Surrogate-model predictions

compound	system	theory	association energy for Li_Hf(-1) + v_Hf(0) → Li_Hf–v_Hf(-1) [eV]
monoclinic HfO2	Li on Hf's site next to a vacancy of Hf	estimated HSE06	1.42